# Properties predicted by machine learning for materials that may not exist (not first-principles results)

We ran ML-r²SCAN+rVV10 on melt-quenched amorphous As$_{9}$Te$_{91}$ (remark: a learned potential made the glass) and found that its elastic modulus (E) is 18.9 GPa.

We ran ML-r²SCAN+rVV10 on melt-quenched amorphous 58.2SrO·27Ga$_{2}$O$_{3}$·7.8La$_{2}$O$_{3}$·7.1Nb$_{2}$O$_{5}$ (remark: a learned potential made the glass) and found that its elastic modulus (E) is 68 GPa.